Crystal & Symmetry & Theory & Summed IR intensity ΣI_IR [km/mol] \\
\hline
monoclinic Ca3Ge2P4 & C2/c & ML-r2SCAN+rVV10 and r2SCAN & 4661 \\